Reminder to self: ML-estimated refractive index of Hf₃SiO₈ = 2.04.
Reminder to self: ML-estimated forbidden gap of GdAs₅ = 0.51 eV.
Reminder to self: ML-estimated forbidden gap of Rb₂BaTa₂O₇ = 3.7 eV.
Reminder to self: ML-estimated elastic modulus of Pr₆Sn₆IrSe₂₃ = 150 GPa.